Surrogate-model predictions

compound; symmetry; case; theory; migration barrier [eV]
monoclinic zirconia; P2₁/c; migration of the Ta interstitial, +4 charge state; ML-estimated r2SCAN; 2.3
Si (silicon); -; migration of the Re interstitial, +2 charge state; surrogate r2SCAN; 1.42